formula  space group  theory  remark  top zone-centre optical mode [1/cm]
SrMg8Te2RuO18  C2/c, no. 15  ML-DFT (r2SCAN)  without LO-TO splitting  771
GaNa3Se3  P2_1/c, no. 14  ML-DFT (r2SCAN)  without LO-TO splitting  286
Zr4NbN7  C2/m  ML-hybrid DFT (HSE06)  without LO-TO splitting  802
BaCdO2  P3m1, no. 156  ML-DFT (r2SCAN)  without LO-TO splitting  489
TiAlCa2O6  C2/m, no. 12  ML-DFT (r2SCAN)  without LO-TO splitting  769
Li2Si2O5  Ccc2  ML-DFT (r2SCAN)  without LO-TO splitting  1156
NaKN2H4S2O6  P2_1, no. 4  ML-DFT (r2SCAN)  without LO-TO splitting  3550
KInBrCl  P4mm  ML-r2SCAN+rVV10  without LO-TO splitting  166
Mn2As2O7  P21/c  ML-r2SCAN+U  without LO-TO splitting  938
Zn16S15  I-43m, no. 217  ML-DFT (r2SCAN)  without LO-TO splitting  344
Ta6Mg4O19  I23, no. 197  ML-DFT (r2SCAN)  without LO-TO splitting  876
stoiberite (V2Cu5O10)  -  ML-r2SCAN+U  without LO-TO splitting  909
ThGe3O8  P2/c, no. 13  ML-hybrid DFT (HSE06)  without LO-TO splitting  866
ZrK2O3  Cmcm, no. 63  ML-hybrid DFT (HSE06)  without LO-TO splitting  752
Sc4Te3Se  Cm  ML-DFT (r2SCAN)  without LO-TO splitting  250
VBa2O4Cl  Pbcm, no. 57  ML-DFT (r2SCAN)  without LO-TO splitting  899
Fe2NiI6O18  R-3, no. 148  ML-DFT (r2SCAN)  without LO-TO splitting  813
xenotime-type LaPO4  -  ML-hybrid DFT (HSE06)  without LO-TO splitting  1056
CrAlO3  Pnma, no. 62  ML-DFT (r2SCAN)  without LO-TO splitting  779
MnAlO5P  P2_1/c, no. 14  ML-r2SCAN+U  without LO-TO splitting  1181
Rb3Zn4SbTe2S6  P-1  ML-r2SCAN+rVV10  without LO-TO splitting  374
C6H9NO5S  P2_1, no. 4  ML-DFT (r2SCAN)  without LO-TO splitting  3404
elpasolite CrKCs2F6  -  ML-DFT (r2SCAN)  without LO-TO splitting  542
W2TiO8  P2_13, no. 198  ML-r2SCANh  without LO-TO splitting  1087
Zn6Ca  Fm-3m, no. 225  ML-DFT (r2SCAN)  without LO-TO splitting  238
InBa3S4Br  I4/mcm, no. 140  ML-r2SCAN+rVV10  without LO-TO splitting  359
Ca6NiCs2  P4/mmm, no. 123  ML-hybrid DFT (HSE06)  without LO-TO splitting  217
Cu3Sr  R-3m, no. 166  ML-DFT (r2SCAN)  without LO-TO splitting  238
ScVO3  R-3  ML-DFT (r2SCAN)  without LO-TO splitting  650
Fe2Al2Mn3F18  Cm, no. 8  ML-r2SCAN+U  without LO-TO splitting  684
HTeF5  Pnma  ML-r2SCAN+rVV10  without LO-TO splitting  2842
Sm2O2Se  P-3m1, no. 164  ML-DFT (r2SCAN)  without LO-TO splitting  436